Estimated by a model fitted to DFT

1. V₃B₄(001)/ZnTe(110) interface: ML-r2SCAN+rVV10 (remark: this method failed a lab check: work of separation) work of separation 2.1 J/m²
2. P-3m1 Nd2O3(0001) on P41212 TeO2(110): ML-r2SCAN+rVV10 work of separation 1 J/m²
3. BaNb₇O₉(001)/SrN₆(011) interface: ML-r2SCAN+rVV10 (remark: this method failed a lab check: work of separation) work of separation 0.8 J/m²
4. Zn₂V₂O₇(110)/TeO₂(110) interface: ML-r2SCAN+rVV10 work of separation 0.7 J/m²
5. TaSi₂(101̄1)/PtS(101) interface: ML-r2SCAN+rVV10 (remark: this method failed a lab check: work of separation) work of separation 2.5 J/m²
6. K₂S(111)/RbIO₃(112̄0) interface: ML-r2SCAN+rVV10 work of separation 0.3 J/m²
7. SmSI(0001)/SnS₂(0001) interface: ML-r2SCAN+rVV10 work of separation 0.2 J/m²
8. Imm2 Cu2GeTe3(010) on Cmce LaOS(201): ML-r2SCAN+rVV10 (remark: this method failed a lab check: work of separation) work of separation 0.5 J/m²
9. Pd₃Te₂(021)/InTe(111) interface: ML-r2SCAN+rVV10 work of separation 1.5 J/m²
10. ZrB₂(0001)/cubic ZrO₂(111) interface: ML-r2SCAN+rVV10 (remark: this method failed a lab check: work of separation) work of separation 2.3 J/m²
11. PtSn₂(110)/Ag₂F(011̄1) interface: ML-r2SCAN+rVV10 work of separation 1.2 J/m²
12. Ca(001)/MgF₂(101) stack: ML-r2SCAN+rVV10 (remark: this method failed a lab check: a work of adhesion's change between two substrates) work of separation 0.6 J/m²